Output of a DFT surrogate for known or invented materials (not simulated directly).

AlAs₁₋ₓPₓ (x = 0.75)/AlAs₁₋ₓPₓ (x = 0.125) interface grown on Al₀.₈₁₂₅Ga₀.₁₈₇₅As(001)
functional: ML-HSE06 with spin–orbit coupling
remark: this method failed a lab check
valence band lineup (AlAs₀.₂₅P₀.₇₅ measured from AlAs₀.₈₇₅P₀.₁₂₅): -0.18 eV